A fitted model's guesses for known or invented materials.

We ran ML-DFT (r2SCAN) on Ca2PtZn3Ge4 (No. 122) and found that its colour CIELAB (L*) is 74.9. We ran ML-DFT (r2SCAN) on Al4Ni9Pd2Rh9 (No. 31) and found that its colour CIELAB (L*) is 84.3. We ran ML-r2SCAN+rVV10 on Y4SbTe3 (No. 47) and found that its colour CIELAB (L*) is 51.1. We ran ML-DFT (r2SCAN) on Mg4Zn2Sc (No. 166) and found that its colour CIELAB (L*) is 84.5. We ran ML-DFT (r2SCAN) on BPdPt3Rh (No. 191) and found that its colour CIELAB (L*) is 85.1. We ran ML-DFT (r2SCAN) on ScAu9Al2 (No. 123) and found that its colour CIELAB (L*) is 81.5. We ran ML-DFT (r2SCAN) on Zr4Zn16Ni3 (No. 191) and found that its colour CIELAB (L*) is 77.3. When Sr2Rh3PtGe4 (No. 115) is calculated with ML-DFT (r2SCAN), the colour CIELAB (L*) is 77.6.